# ML estimates for real and hypothetical materials

B2 HoRh(110)/trigonal GeO2(10-10) interface by ML-r2SCAN+rVV10 with HSE06 band edges (remark: this method failed a lab check; 4f levels left out) -> n-type Schottky barrier height 0.7 eV
orthorhombic GeS2 (germanium disulphide) [Fdd2, no. 43], sulfur-site phosphorus by ML-HSE06 (remark: further charges may be stable) -> (1+/0) charge transition level above the VBM 1.1 eV
amorphous germanium-antimony-tellurium (18 at.% Ge, 23 at.% Sb and 59 at.% Te) by ML-HSE06 (remark: a learned potential made the glass) -> predicted bandgap without tail states 1.2 eV
P6/mmm YGa2(10-11) on Pnma ThS2(001), fit 2 by ML-r2SCAN+rVV10 with HSE06 band edges (remark: this method failed a lab check) -> n-type Schottky barrier height 0.0 eV
rhombohedral TiZnAu [R-3m, no. 166] by ML-r2SCAN -> ρ(300 K) 55 uOhm cm
tetragonal ordered AlAs0.5P0.5 [P-4m2, no. 115] by ML-HSEsol -> high-frequency dielectric constant ε∞ 7.6
AlSb–AlxGa1−xSb (x = 0.875) heterointerface (substrate: GaSb(001)) by ML-HSE06 with spin–orbit coupling (remark: this method failed a lab check) -> valence-band offset (AlSb minus Al0.875Ga0.125Sb) -0.1 eV
TlGaSe2 [I4/mcm] by ML-DD-r2SCANH with spin-orbit coupling -> predicted band gap 1.2 eV
monoclinic K2MgGeS4 (001) [C2/c, no. 15] by ML-r2SCAN+rVV10 -> ionization energy 5.2 eV
trigonal GaPb3I5Cl4 [P-3m1, no. 164] by ML-r2SCAN -> optical dielectric constant calculated with r2SCAN 4.5
amorphous tungsten-tantalum-boron alloy (82 at.% W, 6 at.% Ta and 12 at.% B) by ML-r2SCAN (remark: a learned potential made the glass) -> ΔEf 0.3 eV/atom
SrY2O4 [Pnma] by ML-r2SCAN, averaged at 300 K, over all directions -> average hole effective mass 3.2 m_e
Ba5SrMg2Si4O16 [P3m1] by ML-r2SCANh -> formation energy per atom -3.3 eV/atom
trigonal NaHf2N3 (0001) [P-3m1, no. 164] by ML-r2SCAN -> ionization energy 1.4 eV
monoclinic ZnRuP2O7 (100) [P2_1/c, no. 14] by ML-RPBE -> RPBE adsorption energy of H 0.0 eV
amorphous SiO2–HfO2 dielectric stack incorporating a layer of Po–Be–O with cation fractions of 75% Po and 25% Be by ML-r2SCAN (remark: a learned potential made the glass; this method failed a lab check; the HfO2 is largely crystalline) -> ΔVt -0.78 V